Machine-learning estimates, not calculations

Formula  Symmetry  System  Functional  Remark  Result
diamond (C)  -  substitutional palladium dopant complexed with interstitial manganese (Pd_{C}–Mnᵢ)  estimated HSE06 hybrid DFT  shallow levels aren't counted  acceptor level (0/-1) above E_v 3.98 eV
zinc-blende GaSb  F-43m, No. 216  carbon replacing gallium complexed with nitrogen replacing antimony (C_{Ga}–N_{Sb})  surrogate HSE06 hybrid DFT  -  pair binding energy (positive means attraction) for neutral pair from neutral constituents 0.3 eV
monoclinic HfO₂  P2₁/c, No. 14  oxygen vacancy complexed with interstitial copper (V_{O}–Cuᵢ)  ML-HSE06 hybrid DFT  -  pair binding energy (positive means attraction) for V_{O}⁻² + Cuᵢ⁻¹ → (V_{O}–Cuᵢ)⁻³ 1.47 eV
BN  F-43m  Se on N's site next to interstitial Cu  ML-HSE06 hybrid DFT  shallow levels aren't counted  double donor level (+2/+1) below E_c 2.19 eV
hexagonal GaN  -  aluminum replacing gallium complexed with interstitial copper (Al_{Ga}–Cuᵢ)  ML-estimated HSE06 hybrid DFT  -  pair binding energy (positive means attraction) for Al_{Ga}⁰ + Cuᵢ⁺² → (Al_{Ga}–Cuᵢ)⁺² 0.02 eV
hexagonal La2O3  P-3m1  Zr on La's site next to interstitial vanadium (V, which isn't a vacancy)  ML-HSE06 hybrid DFT  shallow levels aren't counted  transition level (+4/+3) above E_v 2.76 eV
diamond cubic Si  -  interstitial cobalt complexed with interstitial nickel (Coᵢ–Niᵢ)  surrogate HSE06 hybrid DFT  shallow levels aren't counted  donor level (+1/0) above E_v 1.02 eV
wurtzite AlN  P6₃mc, No. 186  molybdenum replacing aluminum complexed with strontium replacing aluminum (Mo_{Al}–Sr_{Al})  estimated HSE06 hybrid DFT  -  pair binding energy (positive means attraction) for E_F at the CBM -0.21 eV
baddeleyite (ZrO₂)  -  chlorine replacing oxygen complexed with sulfur replacing oxygen (Cl_{O}–S_{O})  ML-estimated HSE06 hybrid DFT  -  pair binding energy (positive means attraction) for Cl_{O}⁺¹ + S_{O}⁺⁶ → (Cl_{O}–S_{O})⁺⁷ -0.27 eV
rock-salt MgO  -  interstitial hydrogen complexed with interstitial nitrogen (Hᵢ–Nᵢ)  ML-estimated HSE06 hybrid DFT  shallow levels aren't counted  donor level (+1/0) above E_v 1.83 eV
α-quartz GeO2  P3121  In on Ge's site next to Zr on Ge's site  ML-HSE06 hybrid DFT  -  pair binding energy (positive means attraction) for Fermi level at the host's own trapped hole's level 0.25 eV
corundum Al₂O₃  R-3c, No. 167  interstitial cobalt diffusion, q=0  ML-estimated HSE06 hybrid DFT  -  migration barrier 1.73 eV